Estimates for ideal, clean interfaces

At the ML-predicted r²SCAN+rVV10 level, rhombohedral RbDyO2 (10-11) with an orthorhombic Ti3B4 (001) overlayer (remark: this method failed a lab check: work of separation) shows a work of separation W_sep of 1.16 J m-2.
At the ML-predicted r²SCAN+rVV10 level, hexagonal CrSb (0001) with a monoclinic TaSb2 (20-1) overlayer shows a work of separation W_sep of 1.93 J m-2.
According to ML-predicted r²SCAN+rVV10, P63/mmc Nb4AlC3(0001) on Fd-3m LaRh2(110) has a work of separation W_sep of 4.12 J m-2.
According to ML-predicted r²SCAN+rVV10, P6/mmm HfB2(10-11) on P212121 As2O5(101) (remark: this method failed a lab check: work of separation) has a work of separation W_sep of 3.13 J m-2.
At the ML-predicted r²SCAN+rVV10 level, β-Mo2N (100) with an anti-ThCr2Si2-type Gd2BiO2 (103) overlayer shows a work of separation W_sep of 1.97 J m-2.
According to ML-predicted r²SCAN+rVV10, orthorhombic MgSiN2 (100) with a monoclinic Nb2O5 (001) overlayer has a work of separation W_sep of 1.74 J m-2.
At the ML-predicted r²SCAN+rVV10 level, trigonal TiSe2 (0001) with a rhombohedral MoB2 (10-14) overlayer shows a work of separation W_sep of 0.85 J m-2.
According to ML-predicted r²SCAN+rVV10, the interface between Ni (001) and CaZrO3 (001) (orthorhombic perovskite type) (remark: this method failed a lab check: a work of adhesion's change between two substrates) has a work of separation W_sep of 1.68 J m-2.